Rough figures, taken from calculations and perturbed at random

With approximate hybrid DFT (HSE06), we obtain for vacancy-assisted diffusion of substitutional calcium on indium sites in indium oxide In2O3 [Ia-3, #206] (bixbyite, q=-4) (remark: The guest and the vacancy have formal charges of one sign, so they may repel, and be kept together only by the definition) a three-dimensional migration energy of 2.39 eV.
With approximate hybrid DFT (HSE06), we obtain for S on O's site next to a vacancy of O in monoclinic HfO2 [P21/c] (remark: a level of S_O–v_O may be missing) a (+2/+4) CTL above the VBM of 1.54 eV.
With approximate hybrid DFT (HSE06), we obtain for Si on As's site next to a vacancy of As in zinc-blende GaAs [F-43m] (remark: v_As can rearrange into a lower defect) a binding energy of the complex for Si_As (q = -1) + V_As (q = +3) -> (Si_As-V_As) (q = +2) (positive means attraction) of 1.09 eV.
With approximate hybrid DFT (HSE06), we obtain for the Ge_Ga-V_Ga complex in beta-Ga2O3 (remark: the host may rearrange around Ge_Ga–v_Ga(+1); v_Ga can rearrange into a lower defect) a binding energy of the complex for Ge_Ga (q = +1) + V_Ga (q = 0) -> (Ge_Ga-V_Ga) (q = +1) (positive means attraction) of -0.04 eV.
With approximate hybrid DFT (HSE06), we obtain for the O_C-S_C complex in 4H-SiC [P63mc, #186] a binding energy of the complex for O_C (q = 0) + S_C (q = +2) -> (O_C-S_C) (q = +2) (positive means attraction) of 1.06 eV.
Calculations on Be migration by the interstitial mechanism in SnO [P4/nmm] (tetragonal, charge +2) with approximate hybrid DFT (HSE06) yield a migration barrier in the (0 0 1) plane of 0.87 eV.
With approximate DFT (r2SCAN), we obtain for vacancy-assisted diffusion of substitutional indium on cadmium sites in cadmium telluride CdTe [F-43m, #216] (zinc-blende, q=-1) a three-dimensional migration energy of 1.26 eV.
Calculations on the Al_Si-C_i complex in Si-I with approximate hybrid DFT (HSE06) (remark: Al_Si–C_i can rearrange into a lower defect) yield a binding energy of the complex for Al_Si (q = -1) + C_i (q = 0) -> (Al_Si-C_i) (q = -1) (positive means attraction) of 0.82 eV.
With approximate hybrid DFT (HSE06), we obtain for the Al_Mg-N_O complex in magnesium oxide MgO [Fm-3m, #225] a binding energy of the complex for Al_Mg (q = +1) + N_O (q = -1) -> (Al_Mg-N_O) (q = 0) (positive means attraction) of 1.39 eV.
Calculations on the F_O-W_Hf complex in hafnium zirconium oxide HfZrO4 [Pc, #7] (chemically ordered alloy) with approximate hybrid DFT (HSE06) (remark: some electrons of F_O–W_Hf(-2) may be the host's own; some electrons of W_Hf(-3) may be the host's own) yield a binding energy of the complex for F_O (q = +1) + W_Hf (q = -3) -> (F_O-W_Hf) (q = -2) (positive means attraction) of 0.89 eV.
Calculations on the Ge_Ga-V_Ga complex in hexagonal GaN with approximate hybrid DFT (HSE06) yield a (-2/-1) CTL above the VBM of 1.61 eV.
With approximate hybrid DFT (HSE06), we obtain for the Al_Si-N_O complex in zircon-type HfSiO4 (remark: the host may rearrange around Al_Si–N_O(+2)) a (-1/+2) CTL above the VBM of 2.03 eV.